Estimated by a model fitted to DFT

We ran surrogate DFT-HSE06 on a complex of a Be-on-Hf substitution and the O vacancy (Be$_{\mathrm{Hf}}$–V$_{\mathrm{O}}$) in monoclinic hafnium(IV) oxide [P2$_{1}$/c] and found that its association energy (Fermi energy at the conduction band edge, positive = bound) is -0.17 eV.